ML estimates for possibly hypothetical materials (not simulated directly)

Formula, Space group, Case, Method, Remark, Result
tetragonal MgGeN2 (magnesium germanium nitride), I-42d, -, ML-DFT-r2SCAN, -, mean lattice thermal conductivity with one isotope of each element at 300 K by the Boltzmann equation in r2SCAN 76 W/(m K)
I-42d CuGaS2(110) on R-3m RbLuSe2(10-14), -, -, ML-r²SCAN+rVV10 with HSE06 band edges, -, valence offset (film less substrate) -0.02 eV
monoclinic Zr4Ti4Cr3Pd4Pt, C2/m, -, ML-DFT-r2SCAN, -, bulk modulus 139 GPa
"amorphous Zr–La–Hf–O–N (14.6 at.% Zr, 13 at.% La, 11.8 at.% Hf, 37.6 at.% O and 23.1 at.% N)", -, -, ML-r²SCAN+rVV10, a learned potential made the glass, formation energy -2.91 eV/atom
triclinic C28H34N4, P-1, -, "ML-r²SCAN, averaged at 300 K, over all directions", -, mean hole mass 7.7 mₑ
NbPd2S3 bilayer, -, -, ML-r²SCAN+rVV10, this method failed a lab check, work of separation 0.395 J/m²
hexagonal Mg5Au4, P63/mcm, (11-20) surface plane, ML-DFT-r2SCAN, -, work function 3.95 eV
hexagonal Nd2RuGa3, P63/mmc, (10-10) surface plane, ML-DFT-r2SCAN, -, surface energy 1.09 J/m2
Fe3Si/6H-SiC(000-1) contact, -, -, ML-DFT-r2SCAN, -, interface energy 2.87 J/m²
BaZn2O3, Immm, "Cl on O's site, in the growth that favours it most", ML-r²SCAN with HSE06 band edges, further charges may be stable, formation energy with Fermi level in mid gap 1.79 eV
trigonal Ag2F(01-11) grown on hexagonal CdSe(10-10), -, -, ML-r²SCAN+rVV10, this method failed a lab check, work of separation 0.86 J/m²
tetragonal Hf5Mn4Fe, P4/mmm, -, ML-DFT-r2SCAN, -, bulk modulus 96 GPa
amorphous AsSbTeSe (atomic ratio As:Sb:Te:Se = 19:18:7:56), -, -, an ML model of a learned potential, -, density 4.81 g/cm³
rhombohedral Tl3AuF12, R3c, -, ML-PBEsol+U, -, static dielectric constant 9.2
C7H7IO2, P21, "I on H's site, in the growth that favours it most", ML-r²SCAN with HSE06 band edges, further charges may be stable, formation energy with Fermi level in mid gap 2.15 eV
monoclinic Hf3Sn5Ge2O20, C2/m, point defect Fe_{i}, "an ML model of the study of a defect (r²SCAN, against HSE06's band edges)", further charges may be stable, "defect's formation energy in mid-gap, under the growth that favours it 0.37 eV"